At the ML-r2SCAN level, CaGa2GeO6 (C2/c) shows an optical dielectric constant calculated with r2SCAN of 3.23. At the ML-HSE06 level, AgH2PO4 (Pna21) shows an optical permittivity ε_opt of 2.66. According to ML-HSE06, Ba7MgAg14S15 (C2/m) has an optical permittivity ε_opt of 6.05. According to ML-r2SCAN, MgHg3Se4 (magnesium mercury selenide) (Pmn21) has an optical dielectric constant calculated with r2SCAN of 8.9.